an ML model of a learned potential gives Y0.71Ti0.29O1.156N0.326 glass a ρ of 4.81 g/cm3.
ML-r2SCAN predicts that SrLi2AgCl5 (No. 76) has a bulk modulus K of 27.8 GPa.
ML-HSE06 gives Ge19Si6S75 glass (remark: a learned potential made the glass) an estimated band gap excluding tail states of 3.24 eV.
ML-r2SCAN+rVV10 gives 60.5Al2O3–31.9ZrO2–7.6Nb2O5 glass (mol%) (remark: a learned potential made the glass) a formation energy per atom of -3.27 eV per atom.
ML-r2SCAN+rVV10 predicts that ML HfSe2 supported on RuAl(110) has an unrelaxed work of adhesion of 1.21 J/m2.
ML-r2SCAN+rVV10 gives RbCaSbBr6 (No. 2) a hole effective mass of 6.9 m_0.
ML-r2SCAN+rVV10 with HSE06 band edges predicts that cubic GeTe(100) with a BiGaO3(001) overlayer has a VBO (BiGaO3 − GeTe) of -3.03 eV.
ML-r2SCAN+D3 gives Se9S91 glass (remark: a learned potential made the glass) an estimated band gap excluding tail states of 2.48 eV.
ML-DD-RSH-CAM gives chromium replacing tellurium (CrTe) in Ge(TeO3)2 (No. 14) (remark: further charges may be stable) a charge-state transition level (0/-) referenced to the VBM of 2.78 eV.
ML-HSE06 gives As26Sb19Te7Se48 glass (remark: a learned potential made the glass) an estimated band gap excluding tail states of 1.86 eV.
ML-HSE06 gives the (101) CuCoPdO4 surface (No. 74) (from the bulk band edges) an E_vac − E_VBM of 5.43 eV.
ML-r2SCAN gives the (100) surface of HfGe3 (Pm-3m) a surface formation energy of 0.53 J/m2.